Fe2Ru3Sn2 (R3m, no. 160) by ML-GW (G0W0 from r2SCAN) -> estimated bandgap 0.15 eV